These calculated values have been blurred a little, so none is exact

Task: estimate the approximate HSE06 result for the nearest-neighbour configuration of H at an interstitial site and substitutional Ta on the Hf site in o-HfO2 [Pca21].
Answer: neutral-state association energy 2.07 eV